Neither calculated nor measured, every value below is a machine-learned model's estimate of what the named method would find. Some random noise has been added.

The table lists the ML-predicted hybrid DFT (HSE06) stepwise interstitial binding energy for one manganese atom in an interstitial position trapped by a vacancy whose nearest neighbours include one Zn in Ge (germanium) (remark: all defects neutral) as 3.0 eV.
Density functional theory with ML-predicted hybrid DFT (HSE06) puts the pairing energy for neutral defects (positive = bound) for a Mo-site vacancy adjacent to a Ni interstitial defect in 2H-MoS2 at about 3.0 eV.
Using ML-predicted hybrid DFT (HSE06), we find that the binding energy (positive if they attract) (between neutral defects) for a pair made of an interstitial W atom and a H-on-N substitution in zinc-blende BN is 6.62 eV.
ML-predicted DFT (r2SCAN) predicts the segregation energy for the YSi (CrB type)/Ge(100) heterointerface hosting substitutional zinc on the Ge site (remark: an idealized interface) to be -1.2 eV.
With ML-predicted hybrid DFT (HSE06), the E_bind for neutral pair from neutral constituents (> 0 is attractive) for Ge on Ga's site next to Zn on Ga's site in zinc-blende GaSb (F-43m) is 0.8 eV.
In this work, the association energy (positive = bound) for neutral pair from neutral constituents for interstitial Al next to interstitial Al in zinc-blende SiGe (F-43m, an ordered alloy) at the ML-predicted hybrid DFT (HSE06) level is 0.8 eV.
Next is the Ta(110)/C54-type TiSi₂(010) interface after the addition of boron at a coverage of 0.62 ML (remark: this method has passed no lab check, and failed one on pairs that react), where ML-predicted r2SCAN+rVV10 puts the relaxed separation energy per unit area at 4.6 J/m².
The short answer is that the ML-predicted hybrid DFT (HSE06) total binding energy (fully separated minus clustered, neutral charge states throughout) for a vacant site bordered by two Si in substitutional positions in diamond-cubic germanium is 0.2 eV.
